Estimates, from a fitted model

# ML-estimated highest phonon frequency [cm⁻¹]; ML-estimated volume per atom [Å³]; ML-estimated Debye temperature Θ_D [kelvin]; ML-estimated indentation hardness [GPa]
Y3Al5Se12: 395 24.8 267 3.29
Ba8MgCr4O21: 933 16.28 312 4.36
Fe0.9Co0.1H4C3O5: 3236 10.66 352 2.29
Na2O5: 1162 13.54 332 1.25
Rb2SiCl6: 473 27.2 168 0.93
YAgSe2: 198 24.8 215 1.57
ZnCr2Sn2Se4S4: 362 22.1 260 3.07
Na3Ge2N13: 1839 14.42 357 1.83
Ba2SrTeO6: 745 15.84 368 5.4
Na2GaCu3O8: 703 12.06 374 4.11
tetragonal BaLaRuCoO6 (I4/mcm, no. 140): 712 12.85 360 8.0
Cr0.54Bi0.46S: 353 20.6 205 2.43
CrTe1.54Se0.06: 241 24.3 211 2.87
ErLu4Ga3O12: 729 12.84 429 12.1
NaScV2O7: 978 13.64 426 5.2
Ca2CrP2Ir2O14: 1111 12.42 367 6.3